Task: estimate the ML-r²SCAN+U result for AcCuO3 (P63/mmc).
Answer: shear modulus 62 GPa